Machine-learning estimates, not calculations

α-Al₂O₃, Li(Al)-Ge(Al) associate | ML-HSE06 (remark: shallow levels aren't counted) | (0/-) acceptor level above the valence band 1.07 eV
monoclinic HfO₂, Nᵢ-P(Hf) associate | estimated HSE06 (remark: shallow levels aren't counted) | (2+/0) transition level above the valence band 2.3 eV